Surrogate-model predictions

The Ge_Si-Fe_i pair in 3C-SiC (F-43m) was studied in ML-predicted HSE06, where its binding energy of the pair in charge state +2 equals -0.05 eV.

Within ML-estimated HSE06, Sc at a site normally held by Hf immediately neighbouring P on the Hf sublattice in monoclinic HfO2 is found to have a binding energy (positive if they attract) (P_Hf(-1) + Sc_Hf(-1) → P_Hf–Sc_Hf(-2)) of 0.01 eV.